Estimates from a network trained on simulations for possibly hypothetical materials (not simulated directly).

crystal  symmetry  functional  energy of formation [eV/atom]
NiPb  P6/mmm  ML-r2SCAN  0.06